# Machine-learning estimates (not simulated directly)

We ran ML-r2SCAN on amorphous Fe59Au25B16 (remark: a learned potential made the glass) and found that its energy of formation ΔEf is 0.1 eV/atom.

When amorphous Si71Mo29 oxynitride with 50% N is calculated with ML-r²SCAN+rVV10 (remark: a learned potential made the glass), the energy of formation ΔEf is -1.8 eV/atom.

When amorphous Sb13Sc71Se16 is calculated with ML-r²SCAN+rVV10 (remark: a learned potential made the glass), the energy of formation ΔEf is -0.7 eV/atom.

We ran ML-r²SCAN+rVV10 on amorphous TiO2-Ga2O3-Ta2O5 (27.9 mol% Ga2O3 and 15 mol% Ta2O5, balance TiO2) (remark: a learned potential made the glass) and found that its energy of formation ΔEf is -2.8 eV/atom.